README: all listed values are machine-learned estimates of what the stated method would give and should not be cited as calculations or measurements. Some random noise has been added.

The table lists the surrogate HSE06 hybrid DFT binding energy (positive if they attract) (between neutral defects) for Ca on Ti's site next to interstitial Al in rutile TiO2 (P42/mnm) as 4.4 eV.
Within surrogate HSE06 hybrid DFT, the binding energy of the complex (> 0 is attractive) for neutral defects for an iron–aluminum defect pair (Fe_La–Al_i) in hexagonal La2O3 comes to 3.8 eV.
The entry for the (S_O–Ru_Sc) defect complex in cubic scandium(III) oxide (Ia3̄) records the surrogate HSE06 hybrid DFT association energy (neutral pair from neutral constituents, positive = bound) as about 1.2 eV.
For a defect pair of an As vacancy and a Ru interstitial in zinc blende boron monoarsenide, the surrogate HSE06 hybrid DFT E_bind (neutral defects, energy released on pairing) is about 5.28 eV.
For a Si substitutional on B adjacent to a N substitutional on As ($\mathrm{Si_{B}}$–$\mathrm{N_{As}}$) in zinc blende boron arsenide, the complex binding energy for neutral defects (positive = bound) at the surrogate HSE06 hybrid DFT level of theory is 2.39 eV.
Based on surrogate HSE06 hybrid DFT, the pairing energy (neutral pair from neutral constituents, energy released on pairing) for the Nb$_{i}$–V$_{In}$ center in CuAu-I ordered In$_{0.5}$Ga$_{0.5}$As (ordered alloy phase) is estimated at 3.8 eV.
If you need the pair binding energy (energy released on pairing) for neutral defects for the complex formed by a vacancy on the scandium sublattice and interstitial copper in cubic Sc2O3 (Ia-3), surrogate HSE06 hybrid DFT gives 6.9 eV.
In the case of the bismuth-cobalt pair (Bi$_{\mathrm{C}}$–Co$_{\mathrm{i}}$) in cubic carbon (C) (Fd$\bar{3}$m), the pairing energy (positive = bound) for neutral defects from surrogate HSE06 hybrid DFT is 1.8 eV.
Question: For the nearest-neighbour configuration of a single Be atom replacing Te and one Ti atom adsorbed on the sheet in 1L MoTe2, what is the neutral complex binding energy in surrogate HSE06 hybrid DFT? Answer: 0.19 eV.
Surrogate HSE06 hybrid DFT puts the binding energy (positive if they attract) (between neutral defects) for a pair made of a Bi substitutional on Sb and an O substitutional on Sb in gallium(III) antimonide-I at 0.2 eV.
In the surrogate HSE06 hybrid DFT description of Taᵢ–Au_{Sc} in cubic Sc₂O₃, the complex binding energy for neutral defects (positive if bound) is about 6.55 eV.
The surrogate HSE06 hybrid DFT result for the binding energy for neutral defects (> 0 is attractive) of a defect pair of As incorporated on the Zn sublattice and a Zr interstitial defect (As_Zn–Zrᵢ) in zinc selenide (ZnSe) is 3.2 eV.
We consider a Pt(i)-C(i) pair in cubic yttria, for which the surrogate HSE06 hybrid DFT E_b for neutral defects (isolated defects minus complex) is 4.7 eV.
Modelling Co on Ge's site next to interstitial Cu in alpha-quartz GeO2 (P3121) with surrogate HSE06 hybrid DFT, one finds that the binding energy Eb (positive means attraction) for neutral pair from neutral constituents is 4.0 eV.
For a vacancy of Sn next to Nb on Sn's site in alpha-SnO (P4/nmm), we find the surrogate HSE06 hybrid DFT pair binding energy (neutral pair from neutral constituents, isolated defects minus complex) to be 1.7 eV.
For one Ru atom adsorbed on the sheet and an extra Cr atom on the monolayer on neighbouring sites in 1L WS2, the binding energy (separated minus paired, all defects neutral) at the surrogate HSE06 hybrid DFT level of theory is 2.2 eV.
